Estimated by a model fitted to DFT

1. ScBO$_3$ (10$\bar{1}$1) grown on Ca$_2$Sn (100): ML-r2SCAN+rVV10 work of separation per unit area 1.16 J m⁻²